Q: What does ML-r2SCAN shifted to the HSE06 gap + SOC give for AgB3S5 (#12)?
A: The predicted energy difference ΔE (absorption onset minus band gap) is 0.273 eV.

Q: What does ML-r2SCAN+U shifted to the HSE06 gap give for Zr2Be2CrO9 (#2)?
A: The predicted energy difference ΔE (absorption onset minus band gap) is 0.076 eV.